Approximate values from a learned model (not simulated directly).

| formula | symmetry | case | functional | remark | result |
|---|---|---|---|---|---|
| Ba5Rh2Au2 | Cmce | (311) surface | ML-DFT-r2SCAN | - | work function φ 2.21 eV |
| melt-quenched amorphous Y31.2Hf7.3O61.5 | - | - | ML-r2SCAN+rVV10 | a learned potential made the glass | Young's modulus 118 GPa |
| Ca6Ti7C14 | P-1 | (001) surface | ML-DFT-r2SCAN | - | specific surface energy 0.99 J/m2 |
| SrZrO3/KNbO3 interface (substrate: KTaO3(001)) | - | - | an ML model of a dielectric-dependent hybrid + spin-orbit coupling | this method failed a lab check | Ev(SrZrO3) - Ev(KNbO3) -0.45 eV |